Predictions of a model fitted to DFT:

* TlPu(CuO3)2 (space group C2/c): ML-HSE06 predicted bandgap energy 2.09 eV
* trigonal potassium germanium fluoride, Pd at the Ge position: ML-r2SCAN with HSE06 band edges (remark: further charges may be stable) trap level E$_{t}$ − E$_{v}$ (−/0) 5.50 eV